# Surrogate-model predictions (not simulated directly)

Compound & Space group & Theory & Mean sound speed [km/s] \\
\hline
Co-Al-Pd compound Co6AlPd & Pmm2 & ML-DFT (r2SCAN) & 3.25 \\
YZr3CuAl & P2/m & ML-DFT (r2SCAN) & 2.89 \\